Learned estimates of DFT results for possibly hypothetical materials (not first-principles results)

Formula  Symmetry  System  Theory  Remark  Result
Ga(010) on Ni2Si(210) (Co2Si structure)  -  -  ML-r2SCAN+rVV10  this method failed a lab check  ideal work of separation 2.6 J/m2
monoclinic As₂Te₃(100) on tetragonal Bi₂O₂Se(101)  -  -  ML-r2SCAN+rVV10 with HSE06 band edges  -  band offset VBM(As₂Te₃) − VBM(Bi₂O₂Se) 0.1 eV
TiZr₄N₄  I4/m  (101)-oriented surface  ML-DFT-r2SCAN  -  vacuum work function 2.9 eV
Ag3NbSe2S2  Cmm2, No. 35  Ce on the Ag site, in the growth that favours it most  ML-r2SCAN+rVV10 with HSE06 band edges  further charges may be stable  energy of defect formation with the Fermi level at the gap centre 3.2 eV
Cu₂Sb on top of AlN(10-10)  -  -  ML-r2SCAN with HSE06 band edges  this method failed a lab check  Ec − EF at the interface 2.8 eV
InAs0.9375P0.0625/In0.3125Ga0.6875As on GaAs0.75P0.25(001)  -  -  ML-HSE06 with spin–orbit coupling  this method failed a lab check  band offset VBM(InAs₀.₉₃₇₅P₀.₀₆₂₅) − VBM(In₀.₃₁₂₅Ga₀.₆₈₇₅As) 0.2 eV
Ba₂CrTcO₆  Fm-3m  -  ML-r2SCAN+U  without LO-TO splitting  highest-frequency Γ mode without LO–TO splitting 725 cm⁻¹
Sr₃Al₂Sb₄  Pnma  -  ML-HSEsol  -  heat of formation -0.9 eV per atom
Co(0001) coating on Na₂O(111)  -  -  ML-r2SCAN+rVV10  this method failed a lab check  ideal work of separation 0.6 J/m2
NaSnO(AsO₄)  Pmm2  N_O defect  ML-r2SCAN with HSE06 band edges  further charges may be stable  (+1/0) thermodynamic transition level above the valence band edge 1.0 eV
amorphous Zn81Sb19 oxide  -  -  ML-r2SCAN+rVV10  a learned potential made the glass  formation energy per atom (E_form) -1.6 eV per atom
GaAs₀.₈₇₅P₀.₁₂₅–Si₀.₃₇₅Ge₀.₆₂₅ heterointerface grown on Ge(110)  -  -  ML-HSE06 with spin–orbit coupling  this method failed a lab check  band offset VBM(GaAs₀.₈₇₅P₀.₁₂₅) − VBM(Si₀.₃₇₅Ge₀.₆₂₅) -0.4 eV
K₀.₅Ag₀.₅NbO₃–PbHf₀.₅Ti₀.₅O₃ heterointerface grown on SrSnO₃(001)  -  -  an ML model of a dielectric-dependent hybrid with spin–orbit coupling  this method failed a lab check  band offset CBM(PbHf₀.₅Ti₀.₅O₃) − CBM(K₀.₅Ag₀.₅NbO₃) 1.0 eV
Ba₃Pb₂TiO₉  P-42m  -  ML-DFT-r2SCAN  -  optical permittivity ε_opt 5.8
K₄Mg₃F₁₀  Cmce  (001)-oriented surface, from the bulk band edges  ML-DFT-HSE06  -  ionization energy 9.3 eV
Al0.875Ga0.125P0.8125Sb0.1875/GaAs0.875P0.125 on GaAs(001)  -  -  ML-HSE06 with spin–orbit coupling  this method failed a lab check  band offset VBM(Al₀.₈₇₅Ga₀.₁₂₅P₀.₈₁₂₅Sb₀.₁₈₇₅) − VBM(GaAs₀.₈₇₅P₀.₁₂₅) -0.4 eV